Estimates for ideal, clean interfaces

TmAu (110) (Pm$\bar{3}$m) on top of scandium diboride (10$\bar{1}$1) (P6/mmm) by ML-predicted r2SCAN+rVV10 → interface separation energy 2.52 J m⁻²
phosphorus (010) (Cmce) on top of calcium bromide (110) (Pnnm) by ML-predicted r2SCAN+rVV10 → interface separation energy 0.18 J m⁻²
P-3m1 SrMg2Bi2(0001) on P63/mmc Li3P(10-10) by ML-predicted r2SCAN+rVV10 → interface separation energy 0.74 J m⁻²
ZrNi$_3$ (10$\bar{1}$0) (P6$_3$/mmc) on top of tantalum diarsenide (20$\bar{1}$) (C2/m) by ML-predicted r2SCAN+rVV10 → interface separation energy 3.5 J m⁻²
holmium arsenide (100) (Fm$\bar{3}$m) on top of tungsten diselenide (0001) (P6$_3$/mmc) by ML-predicted r2SCAN+rVV10 (remark: this method failed a lab check: work of separation) → interface separation energy 0.49 J m⁻²
BaMg$_2$As$_2$ (0001) (P$\bar{3}$m1) on top of magnesium antimonide (0001) (P$\bar{3}$m1) by ML-predicted r2SCAN+rVV10 → interface separation energy 1.51 J m⁻²
calcium cyanamide (11$\bar{2}$0) (R$\bar{3}$m) on top of NdCuS$_2$ (001) (P2$_1$/c) by ML-predicted r2SCAN+rVV10 → interface separation energy 0.71 J m⁻²
cobalt (110) (Fm$\bar{3}$m) on top of copper gallium telluride (110) (I$\bar{4}$2d) by ML-predicted r2SCAN+rVV10 (remark: this method failed a lab check: work of separation) → interface separation energy 2.23 J m⁻²